Approximate values from a learned model for materials that may not exist (not first-principles results)

Crystal; Space group; System; Theory; Formation energy before relaxation [eV]
tetragonal ordered PbZr0.5Ti0.5O3; P4mm, tetragonal; neutral Ti monovacancy (V_Ti), Ti-rich conditions; ML-r2SCAN; 17.5
Sc3Zn3N; Fd-3m; neutral N vacancy, N-rich; ML-r2SCAN; 4.78
trigonal ScFe4Co2P10; P-3, trigonal; neutral Fe monovacancy (V_Fe), Fe-rich conditions; ML-r2SCAN; 2.78
tetragonal V2Ag3Zn; P4/mmm, tetragonal; neutral Ag monovacancy (v_Ag), Ag-rich conditions; ML-r2SCAN; 0.95
tetragonal Na2Cu2O3; I4_1/amd, tetragonal; neutral Na monovacancy (V_Na), Na-rich conditions; ML-r2SCAN; 3.40
triclinic Hf3GeO8; P1, triclinic; neutral O monovacancy (V_O), O-rich conditions; ML-r2SCAN; 5.2
PAsSe3; Pnma; neutral P vacancy, P-rich; ML-r²SCAN+rVV10; 1.85
triclinic Cu3(PO4)2; P-1, triclinic; neutral Cu monovacancy (V_Cu), Cu-rich conditions; ML-r2SCAN; 4.68
cubic AlCu3; Pm-3m, cubic; neutral Cu monovacancy (V_Cu), Cu-rich conditions; ML-r2SCAN; 0.95
hexagonal Sc2Sn; P6_3/mmc, hexagonal; neutral Sc monovacancy (V_Sc), Sc-rich conditions; ML-r2SCAN; 1.38
SnO2; P42/mnm; neutral O vacancy, O-rich; ML-r2SCAN; 4.70
monoclinic RhSb2; P2_1/c, monoclinic; neutral Rh monovacancy (V_Rh), Rh-rich conditions; ML-r2SCAN; 3.57